CaB2C2 [I4/mcm], Si on B's site, in the growth that favours it most by ML-r2SCAN with HSE06 band edges (remark: further charges may be stable) → formation energy for E<sub>F</sub> in the middle of the band gap 1.22 eV